Estimated by a model fitted to DFT

TiRu(100) [Pm-3m]/LaZn₅(11-21) [P6/mmm] interface by ML-predicted r2SCAN+rVV10 => work of separation (WoS) 3.82 J/m^2
technetium(0001) [P6₃/mmc]/rubidium telluride (111) [Fm-3m] interface by ML-predicted r2SCAN+rVV10 (remark: this method failed a lab check: work of separation) => work of separation (WoS) 0.88 J/m^2